Surrogate-model predictions

The (O_As–La_Ga) defect complex in ZB GaAs was studied in ML-predicted HSE06 (remark: shallow levels aren't counted), where its transition level ε(+/-) measured down from the CBM equals 0.46 eV.
Within estimated HSE06, the (Zn_C–Y_Si) defect complex in 4H-SiC [P6_3mc, no. 186] (remark: shallow levels aren't counted) is found to have a transition level ε(-/2-) measured down from the CBM of 1.02 eV.
Within ML-HSE06, the (Mn_i–Bi_Si) defect complex in c-Si (remark: shallow levels aren't counted) is found to have a transition level ε(+/0) measured down from the CBM of 0.31 eV.
Within surrogate HSE06, the (F_i–Be_Zn) defect complex in zincite (ZnO) (remark: shallow levels aren't counted) is found to have a transition level ε(+/0) measured down from the CBM of 2.15 eV.
The (W_Hf–Ta_Hf) defect complex in ordered Hf0.5Zr0.5O2 [Pc, no. 7] (an ordered alloy) was studied in ML-HSE06 (remark: shallow levels aren't counted), where its transition level ε(3+/2+) measured down from the CBM equals 2.55 eV.
Within ML-HSE06, a missing Ge atom paired with a substitutional vanadium impurity at the Ge site in zinc blende Si0.5Ge0.5 (an ordered alloy) (remark: shallow levels aren't counted) is found to have a transition level ε(0/-) measured down from the CBM of 0.68 eV.
The (Sc_Ge–Mg_Ge) defect complex in alpha-quartz GeO2 [P3_121, no. 152] was studied in ML-HSE06 (remark: shallow levels aren't counted), where its transition level ε(-/2-) measured down from the CBM equals 1.86 eV.
Within ML-predicted HSE06, the (C_i–I_O) defect complex in A-La2O3 (remark: shallow levels aren't counted) is found to have a transition level ε(7+/5+) measured down from the CBM of 5.04 eV.
Within ML-predicted HSE06, the (Ta_Zr–Li_Zr) defect complex in monoclinic ZrO2 [P2_1/c, no. 14] (remark: shallow levels aren't counted) is found to have a transition level ε(2+/+) measured down from the CBM of 4.64 eV.
Within ML-HSE06, the (Y_Si–Y_Si) defect complex in β-Si3N4 [P6_3/m, no. 176] (remark: shallow levels aren't counted) is found to have a transition level ε(0/-) measured down from the CBM of 4.82 eV.
The (K_i–Fe_Al) defect complex in corundum (Al2O3) was studied in ML-estimated HSE06 (remark: shallow levels aren't counted), where its transition level ε(2+/+) measured down from the CBM equals 7.38 eV.
Within surrogate HSE06, Sr on In's site next to interstitial H in bixbyite In2O3 [Ia-3] (remark: shallow levels aren't counted) is found to have a transition level ε(+/0) measured down from the CBM of 2.25 eV.
Within estimated HSE06, the (Li_i–W_S) defect complex in 2H-WS2 (remark: shallow levels aren't counted) is found to have a transition level ε(+/0) measured down from the CBM of 0.8 eV.
Within ML-HSE06, the (B_Zr–Ag_Zr) defect complex in zircon-type ZrSiO4 (remark: shallow levels aren't counted) is found to have a transition level ε(+/0) measured down from the CBM of 5.94 eV.
The (Sn_Hf–As_Hf) defect complex in monoclinic HfO2 was studied in ML-HSE06 (remark: shallow levels aren't counted), where its transition level ε(+/-) measured down from the CBM equals 2.41 eV.
Within ML-estimated HSE06, the (Sn_In–As_In) defect complex in zinc blende InP (remark: shallow levels aren't counted) is found to have a transition level ε(3+/2+) measured down from the CBM of 1.04 eV.